Values estimated by a neural network for materials that may not exist (not simulated directly).

We ran ML-r²SCAN+rVV10 on HK2PSn [#11] and found that its electron density-of-states effective mass is 0.5 mₑ. We ran ML-r²SCAN+rVV10 on K3CaEu2BiSb2 [Amm2] and found that its electron density-of-states effective mass is 0.4 mₑ. We ran ML-r²SCAN+rVV10 on MoPbSe4 [#35] and found that its electron density-of-states effective mass is 1.6 mₑ. When As16Ga10Mg5Mn4 [#156] is calculated with ML-r²SCAN, the electron density-of-states effective mass is 0.23 mₑ.